Values estimated by a neural network for possibly hypothetical materials (not first-principles results)

crystal, space group, system, functional, remark, result
Na2Te3, "Pnma, #62", "tellurium vacancy, at the allowed chemical potentials that minimize its formation energy", ML-r2SCAN+rVV10 with HSE06 band edges, further charges may be stable, formation energy with Fermi level in mid gap 0.63 eV
RbAg2CuS4, "Cmc2_1, #36", "sulfur vacancy, at the allowed chemical potentials that minimize its formation energy", ML-r2SCAN with HSE06 band edges, further charges may be stable, formation energy with Fermi level in mid gap 0.53 eV
Cu2InAlTe4, "I-4, #82", niobium-for-indium substitution, "an ML model of the study of a defect (r2SCAN+rVV10, against HSE06's band edges)", further charges may be stable, "defect's formation energy in mid-gap, under the growth that favours it 1.71 eV"
barium ruthenate (BaRuO3), "C2/c, #15", "lithium-for-barium substitution, at the allowed chemical potentials that minimize its formation energy", ML-r2SCAN with HSE06 band edges, further charges may be stable, formation energy with Fermi level in mid gap 1.15 eV